ordered BaHf0.5Ti0.5N2 (P4mm, No. 99) | ML-r2SCAN meta-GGA | rigidity modulus: 46.0 GPa
MgCdHgSe3 (Pm) | ML-r²SCANh | enthalpy of formation: -0.86 eV/atom
scandium manganese boride ScMn11B (C2/m, No. 12) | ML-r2SCAN meta-GGA | bulk modulus K: 73 GPa
KNbO3/SrxCa1−xHfO3 (x = 0.5) interface, coherently strained to (001)-oriented SrSnO3 | an ML model of a dielectric-dependent hybrid with spin–orbit coupling (remark: this method failed a lab check) | conduction-band offset (Sr0.5Ca0.5HfO3 minus KNbO3): 3.11 eV
Zn0.375Mg0.625S0.5Te0.5/In0.3125Al0.6875As0.8125Sb0.1875 interface, coherently strained to (001)-oriented In0.8125Ga0.1875P | ML-HSE06 with spin–orbit coupling (remark: this method failed a lab check) | valence-band offset (Zn0.375Mg0.625S0.5Te0.5 minus In0.3125Al0.6875As0.8125Sb0.1875): -0.74 eV
lanthanum phosphide La3P2 (Immm, No. 71), neutral phosphorus-site vacancy, in the phosphorus-rich limit | ML-r2SCAN meta-GGA | energy of formation: 4.25 eV
lanthanum thallium oxide LaTl7O12 (C2/c, No. 15), (100) face | ML-r2SCAN meta-GGA | ionization energy: 6.24 eV
Co7CuSiC5(010) (Cmm2, No. 35) | ML-r²SCAN+rVV10 | work function Φ: 4.87 eV
silver manganese sulfide Ag2MnS3 (Cmc21, No. 36), silver vacancy diffusion, ion charge: 1, path: the easiest | ML-HSE06 on a learned potential's paths | migration barrier E_m: 0.28 eV
In0.5Ga0.5P/In0.75Al0.25As0.8125P0.1875 on GaAs(001) | ML-HSE06 with spin–orbit coupling (remark: this method failed a lab check) | valence-band offset (In0.5Ga0.5P minus In0.75Al0.25As0.8125P0.1875): -0.50 eV
Sr5Si3 on AlN(10-10) | ML-r²SCAN with HSE06 band edges (remark: this method failed a lab check) | Schottky barrier height for electrons: 2.53 eV
CaSO4·H2O (C2/c, No. 15) | ML-HSE06 hybrid DFT | predicted electronic band gap: 7.89 eV
In0.3125Al0.125Ga0.5625N/Mg0.3125Cd0.125Zn0.5625O interface, coherently strained to (0001)-oriented ZnO | ML-HSE06 with spin–orbit coupling (remark: this method failed a lab check) | conduction-band offset (Mg0.3125Cd0.125Zn0.5625O minus In0.3125Al0.125Ga0.5625N): 0.39 eV
barium zinc arsenide BaZn2As2 (I4/mmm, No. 139), at T = 300 K | ML-r2SCAN meta-GGA | isotope-pure lattice thermal conductivity (LTC): 2.10 W/(m·K)
NaPtAsS2 (Cmc21), (110) surface, from the bulk band edges | ML-HSE06 hybrid DFT | ionization energy: 5.00 eV
amorphous Ti83Cu17 oxide | ML-r2SCAN meta-GGA (remark: a learned potential made the glass) | static relative permittivity: 29.9